Q: What does ML-r²SCAN+rVV10 give for MnCu2O4 (space group Fd-3m)?
A: The bulk modulus K is 186 GPa.

Task: estimate the ML-DFT (r2SCAN) result for Zr2Nb2Re5W3 (space group I4/m).
Answer: enthalpy of formation -0.2 eV per atom

Q: What does ML-r²SCAN with HSE06 band edges give for interstitial O in CaBa2O3 (space group R-3m) (remark: further charges may be stable)?
A: The charge-state transition level (+/0) referenced to the VBM is 0.3 eV.

Task: estimate the ML-r²SCAN+rVV10 with HSE06 band edges result for Fm-3m LaTe(100) on Pna21 CdP2(100) (remark: this method failed a lab check).
Answer: electron Schottky barrier 0.7 eV

Task: estimate the ML-r²SCAN+rVV10 with HSE06 band edges result for Fm-3m TaN(100) on P4mm PbTiO3(100) (remark: this method failed a lab check).
Answer: electron Schottky barrier 0.2 eV

Q: What does ML-DFT (r2SCAN) give for a-HfSiO4 with a Mn3Hf overlayer, with 4.5 interfacial O atoms per nm² (remark: a learned potential made the glass)?
A: The unrelaxed work of adhesion is 2.1 J/m².

Q: What does ML-r²SCAN+rVV10 give for the (103) surface of NaPb2LaS4 (space group I4/mmm) (from the bulk band edges)?
A: The IP is 4.2 eV.

Q: What does ML-DFT (r2SCAN) give for amorphous SiO2/HfO2 with a mixed-oxide dipole layer (75% Sr, 25% Th) (remark: a learned potential made the glass; this method failed a lab check; the HfO2 is largely crystalline)?
A: The threshold voltage shift ΔV_th is -0.98 V.

Task: estimate the ML-r²SCAN+rVV10 result for TiAl (101) on top of Si2N2O (110) (sinoite type) (remark: this method failed a lab check).
Answer: ideal work of separation 2.2 J/m²

Task: estimate the ML-DFT (r2SCAN) result for ordered Cu3Sb0.5As0.5 (space group I2_13).
Answer: predicted band-gap energy 0.0 eV

Task: estimate the ML-r²SCAN+rVV10 result for Nb (110) on top of CeO2 (110) (fluorite type) (remark: this method failed a lab check).
Answer: ideal work of separation 2.7 J/m²

Task: estimate the ML-hybrid DFT (HSE06) result for La2FeTe2RhO4 (space group C2/m).
Answer: predicted band-gap energy 0.4 eV

Q: What does ML-r²SCAN+rVV10 give for a-Zr0.62B0.38O0.831N0.653 (remark: a learned potential made the glass)?
A: The gravimetric density is 4.7 g/cc.

Task: estimate the ML-r²SCAN+rVV10 result for CsGe2SiAsP2 (space group C2/m).
Answer: predicted band-gap energy 1.3 eV

Task: estimate the ML-hybrid DFT (HSE06) result for Ni(IO3)2 (nickel diiodate) (space group C2/m).
Answer: static dielectric constant ε_0 10

Task: estimate the ML-DFT (r2SCAN) result for LiCa4LaGa6Ru (space group P-3m1).
Answer: plasma frequency ω_p 2.9 eV

Task: estimate the ML model of a dielectric-dependent hybrid+SOC result for the interface of Sr0.5Ca0.5Zr0.75Sn0.25O3 with Sr0.5Ba0.5ZrO3 grown on Ba0.5Sr0.5Zr0.75Sn0.25O3(001) (remark: this method failed a lab check).
Answer: valence band offset E_v(Sr0.5Ca0.5Zr0.75Sn0.25O3) − E_v(Ba0.5Sr0.5ZrO3) -0.1 eV

Q: What does ML-r²SCAN with HSE06 band edges give for a film of TiCu on Ga2AsP (110) (remark: this method failed a lab check)?
A: The electron Schottky barrier is 0.9 eV.

Q: What does ML-r²SCAN+rVV10 give for tetragonal Cu2ZnGeSe4 (001) with a cubic LaNi2 (100) overlayer (remark: this method failed a lab check)?
A: The ideal work of separation is 2.5 J/m².

Q: What does ML-r²SCAN+rVV10 with HSE06 band edges give for orthorhombic InI (001) covered by rhombohedral MgPSe3 (0001)?
A: The valence band offset E_v(MgPSe3) − E_v(InI) is -1.8 eV.

Q: What does ML-DFT (r2SCAN) give for BaMgAg2S2F2 (space group P2_1/c) (remark: without LO-TO splitting)?
A: The highest Γ-point phonon frequency is 402 1/cm.

Q: What does ML-DFT (r2SCAN) give for CaRh4O8 (space group R-3m)?
A: The bulk modulus K is 95 GPa.

Task: estimate the ML-r²SCAN+rVV10 result for Sn (100) on top of Mo2N (101) (anti-anatase type) (remark: this method failed a lab check).
Answer: ideal work of separation 2.1 J/m²

Q: What does ML-DFT (r2SCAN) give for a (11-20) slab of TaTi4NbSiMo3 (space group P3m1)?
A: The E_ads(S) from r2SCAN is -3.7 eV.

Task: estimate the ML-DFT (r2SCAN) result for dilute-limit Ga incorporation in Ru (elemental ruthenium) (space group P6_3/mmc).
Answer: ΔH_sol (elemental solute reference) -0.1 eV

Q: What does ML-r²SCAN with hybrid band edges give for the a-SiO1.45N0.36/1L MoTe2 insulator-semiconductor interface (remark: a learned potential made the glass; this method failed a lab check)?
A: The conduction band discontinuity (Si1O1.45N0.36 relative to MoTe2) is 2.2 eV.

Task: estimate the ML-r²SCAN+rVV10 with HSE06 band edges result for V vacancy in VO(AsO4) (space group P4/n) (remark: further charges may be stable).
Answer: charge-state transition level (+/0) referenced to the VBM 1.4 eV

Task: estimate the ML-hybrid DFT (HSE06) result for a V_{Ga} center in Ga2AsH2NO5 (space group P4/n) (remark: further charges may be stable).
Answer: charge-state transition level (0/-) referenced to the VBM 2.3 eV

Task: estimate the ML-r²SCAN with HSE06 band edges result for a N_{Se} center in FrSeO2Cl (space group P2_1/m) (remark: further charges may be stable).
Answer: charge-state transition level (0/-) referenced to the VBM 1.7 eV

Task: estimate the ML-DFT (r2SCAN) result for a v_{Rh}^{×} center in V4Rh5 (space group I4/mmm) (rhodium chemical potential at its upper limit).
Answer: E_form 2.5 eV

Task: estimate the ML-DFT (r2SCAN) result for the Ni_In + In_Ni antisite pair in Cu2NiIn (space group C2/m) (charge: 0).
Answer: total energy change on exchanging the positions of two nearby atoms 0.8 eV

Task: estimate the ML-DFT (r2SCAN) result for BaSrAlF7 (space group P2/c).
Answer: electron effective mass m* 0.5 m₀